Estimates for ideal, clean interfaces

estimated r2SCAN+rVV10 gives 4H SiC(0001)B grown on trigonal CaO2H2(0001) a work per unit area to separate the interface into two free surfaces of 4 J m⁻².

estimated r2SCAN+rVV10 gives I4/mmm NbPd3(101) on Pnma NiGe(101) a work per unit area to separate the interface into two free surfaces of 4 J m⁻².

estimated r2SCAN+rVV10 gives cubic Nb3Ge(100) grown on tetragonal Nb3Si(100) a work per unit area to separate the interface into two free surfaces of 4.9 J m⁻².

estimated r2SCAN+rVV10 gives orthorhombic AgCuS(001) grown on rhombohedral Ba2NF(01-12) a work per unit area to separate the interface into two free surfaces of 1 J m⁻².

estimated r2SCAN+rVV10 predicts that cubic Pt(111) grown on orthorhombic MoP2(111) has a work per unit area to separate the interface into two free surfaces of 3.7 J m⁻².

estimated r2SCAN+rVV10 gives R-3m PdCoO2(01-12) on Pm-3m BaSnO3(100) (remark: this method failed a lab check: work of separation) a work per unit area to separate the interface into two free surfaces of 2.1 J m⁻².

estimated r2SCAN+rVV10 gives tetragonal PrOCl(001) grown on orthorhombic PbCl2(100) a work per unit area to separate the interface into two free surfaces of 0.3 J m⁻².

estimated r2SCAN+rVV10 predicts that trigonal Sb2Te(0001) grown on tetragonal YSi2(103) has a work per unit area to separate the interface into two free surfaces of 0.6 J m⁻².

estimated r2SCAN+rVV10 gives cubic Mg2Sn(111) grown on orthorhombic BeO2H2(101) a work per unit area to separate the interface into two free surfaces of 0.7 J m⁻².

estimated r2SCAN+rVV10 gives cubic NiMnSb(110) grown on hexagonal NbSe2(0001) a work per unit area to separate the interface into two free surfaces of 1.1 J m⁻².

estimated r2SCAN+rVV10 gives I4/mmm ZrAl3(001) on Fd-3m SrPd2(110) a work per unit area to separate the interface into two free surfaces of 3.2 J m⁻².

estimated r2SCAN+rVV10 predicts that cubic PrHg(111) grown on cubic HfN(100) has a work per unit area to separate the interface into two free surfaces of 1.6 J m⁻².

estimated r2SCAN+rVV10 gives Fm-3m Au(111) on Pm-3m TmIn3(100) a work per unit area to separate the interface into two free surfaces of 2.3 J m⁻².

estimated r2SCAN+rVV10 gives cubic Al(110) grown on rhombohedral PdCoO2(0001) a work per unit area to separate the interface into two free surfaces of 4.9 J m⁻².

estimated r2SCAN+rVV10 gives orthorhombic ScAlN2(100) [wurtzite (11-20)] grown on trigonal GeO2(10-10) a work per unit area to separate the interface into two free surfaces of 3 J m⁻².

estimated r2SCAN+rVV10 gives hexagonal Ru(10-10) grown on hexagonal ZnO(11-20) (remark: this method failed a lab check: work of separation) a work per unit area to separate the interface into two free surfaces of 2 J m⁻².

estimated r2SCAN+rVV10 gives hexagonal ThIr5(0001) grown on orthorhombic CaNb2O4(010) (remark: this method failed a lab check: work of separation) a work per unit area to separate the interface into two free surfaces of 1.9 J m⁻².

estimated r2SCAN+rVV10 predicts that cubic Ti3AlN(100) grown on cubic SrS(100) (remark: this method failed a lab check: work of separation) has a work per unit area to separate the interface into two free surfaces of 1.2 J m⁻².

estimated r2SCAN+rVV10 gives I41/amd Sn(101) on I41/amd TbPO4(100) (remark: this method failed a lab check: work of separation) a work per unit area to separate the interface into two free surfaces of 0.5 J m⁻².

estimated r2SCAN+rVV10 predicts that cubic LuMg(100) grown on cubic AgBr(100) (remark: this method failed a lab check: work of separation) has a work per unit area to separate the interface into two free surfaces of 2.4 J m⁻².

estimated r2SCAN+rVV10 gives cubic PtAl(110) grown on cubic KBr(110) (remark: this method failed a lab check: work of separation) a work per unit area to separate the interface into two free surfaces of 0.7 J m⁻².

estimated r2SCAN+rVV10 predicts that Pm-3m YAg(100) on P-6m2 WC(10-10) has a work per unit area to separate the interface into two free surfaces of 4.1 J m⁻².

estimated r2SCAN+rVV10 predicts that hexagonal AlB2(10-12) grown on rhombohedral BaB2O4(11-20) (remark: this method failed a lab check: work of separation) has a work per unit area to separate the interface into two free surfaces of 1 J m⁻².

estimated r2SCAN+rVV10 predicts that cubic TaC(100) grown on cubic NaBr(100) (remark: this method failed a lab check: work of separation) has a work per unit area to separate the interface into two free surfaces of 0.4 J m⁻².